Output of a DFT surrogate for known or invented materials (not calculations)

Task: estimate the ML-r2SCAN+rVV10 result for amorphous (Ga₂O₃)₀.₃₈₉(ZnO)₀.₃₇₅(WO₃)₀.₂₃₆ (remark: a learned potential made the glass).
Answer: density ρ 5.6 g/cm3